As discussed, the ML-estimated Debye temperature of Tl$_{0.94}$Cs$_{0.06}$I is 100 kelvin. ZrTaTiMnNb has an ML-estimated Debye temperature that is 279 K.